{"formula": "Pt(001) on a Na₂O(110) substrate", "xc": "ML-r²SCAN+rVV10 with HSE06 band edges", "Schottky barrier Φn [eV]": 1.25}
{"formula": "triclinic RbSb₂Cl₇", "sg": "P1̄", "case": "interstitial B atom (Bᵢ)", "xc": "an ML model of the study of a defect (r²SCAN+rVV10, against HSE06's band edges)", "remark": "further charges may be stable", "ΔEf of the defect at midgap under optimal growth conditions for its formation [eV]": 1.77}
{"formula": "β-Al0.5In0.25Ga1.25O3/β-Al1.5In0.25Ga0.25O3 on β-Al1.5In0.25Ga0.25O3(001)", "xc": "an ML model of a dielectric-dependent hybrid + spin-orbit coupling", "remark": "this method failed a lab check", "conduction band lineup (β-Al₁.₅In₀.₂₅Ga₀.₂₅O₃ measured from β-Al₀.₅In₀.₂₅Ga₁.₂₅O₃) [eV]": 0.71}
{"formula": "Ni₂Si(001)/AgAlSe₂(101) interface", "xc": "ML-r²SCAN+rVV10", "remark": "this method failed a lab check", "interfacial work of separation [J/m2]": 1.56}
{"formula": "hexagonal Sc₃PtPd₂Ga₃", "sg": "P6̄2m", "xc": "ML-r2SCAN", "estimated E_gap [eV]": 0.00}
{"formula": "triclinic Ga₅Sb₃AsSe₄S₉", "sg": "P1̄", "case": "Sb–Ga antisite pair, charge: 0", "xc": "ML-r²SCAN+rVV10", "antisite pair formation energy (nearby sites) [eV]": 1.16}
{"formula": "monoclinic RbNiMoO₄F", "sg": "C2/c", "xc": "ML-r2SCAN", "hole eff. mass [mₑ]": 6.4}
{"formula": "CoSbW2SeS4", "sg": "R3m", "xc": "ML-r²SCAN+rVV10", "hole eff. mass [mₑ]": 0.96}